A fitted model's guesses (not first-principles results).

BaSr3Ca2Se2O12 [Fm-3m] by ML-r²SCAN → mean linear CTE at room temperature 11.2 ppm/K
ZnGeSiO$_5$ [Pnnm, No. 58] by ML-r²SCAN, quasi-harmonic to first order → average linear CTE at room temperature (r2SCAN) 6.4 ppm/K
Ag$_4$Ta$_2$Th$_6$KTe$_8$ [P3m1, No. 156] by ML-r²SCAN, quasi-harmonic to first order → average linear CTE at room temperature (r2SCAN) 11.6 ppm/K
VCrC$_2$ [R$\bar{3}$m, No. 166] by ML-r²SCAN, quasi-harmonic to first order → average linear CTE at room temperature (r2SCAN) 6.7 ppm/K
Zr$_2$CSe [P6$_3$/mmc, No. 194] by ML-r²SCAN, quasi-harmonic to first order → average linear CTE at room temperature (r2SCAN) 7.2 ppm/K
SnNiCu$_2$ [Pmmn, No. 59] by ML-r²SCAN, quasi-harmonic to first order → average linear CTE at room temperature (r2SCAN) 17.2 ppm/K
AlScSiO$_5$ [P2$_1$/c, No. 14] by ML-r²SCAN, quasi-harmonic to first order → average linear CTE at room temperature (r2SCAN) 3.8 ppm/K
Nb$_3$PrCO$_{10}$ [P1, No. 1] by ML-r²SCAN, quasi-harmonic to first order → average linear CTE at room temperature (r2SCAN) 5.3 ppm/K
HfB [Pmma, No. 51] by ML-r²SCAN → mean linear CTE at room temperature 5.8 ppm/K
NiAl$_3$Be$_2$Sb$_3$ [R$\bar{3}$m, No. 166] by ML-r²SCAN, quasi-harmonic to first order → average linear CTE at room temperature (r2SCAN) 10.6 ppm/K
NbGe6 [Cmcm] by ML-r²SCAN, quasi-harmonic to first order → average linear CTE at room temperature (r2SCAN) 10.9 ppm/K
TaInZn$_2$N$_4$ [Pmn2$_1$, No. 31] by ML-r²SCAN, quasi-harmonic to first order → average linear CTE at room temperature (r2SCAN) 4.6 ppm/K
W$_3$Pt [P4/mbm, No. 127] by ML-r²SCAN → mean linear CTE at room temperature 5.7 ppm/K
ZnSrOSe [P2$_1$2$_1$2$_1$, No. 19] by ML-r²SCAN, quasi-harmonic to first order → average linear CTE at room temperature (r2SCAN) 11.6 ppm/K
Zr$_5$Sb$_6$AuS$_2$ [I4/m, No. 87] by ML-r²SCAN → mean linear CTE at room temperature 11.7 ppm/K
YMg2Si2 [I4/mmm] by ML-r²SCAN, quasi-harmonic to first order → average linear CTE at room temperature (r2SCAN) 14.4 ppm/K
V$_4$SrO$_9$ [P4/n, No. 85] by ML-r²SCAN+U → mean linear CTE at room temperature 11.7 ppm/K
CdN$_2$ [I4$_1$22, No. 98] by ML-r²SCAN+rVV10 → mean linear CTE at room temperature 11.7 ppm/K
Rh$_2$TbB$_2$C [I4/mmm, No. 139] by ML-r²SCAN, quasi-harmonic to first order → average linear CTE at room temperature (r2SCAN) 6.7 ppm/K
AlInYLa [P4mm, No. 99] by ML-r²SCAN → mean linear CTE at room temperature 13.1 ppm/K
Ag$_6$Pd$_{20}$Pm$_3$ [Fm$\bar{3}$m, No. 225] by ML-r²SCAN, quasi-harmonic to first order → average linear CTE at room temperature (r2SCAN) 13.7 ppm/K
Si2ONb2 [Cmc21] by ML-r²SCAN → mean linear CTE at room temperature 6.3 ppm/K
La2GdHfO5N [Cmc21] by ML-r²SCAN → mean linear CTE at room temperature 7.3 ppm/K
BiCaO$_2$Br [P$\bar{1}$, No. 2] by ML-r²SCAN+rVV10, quasi-harmonic to first order → average linear CTE at room temperature (r2SCAN) 15.5 ppm/K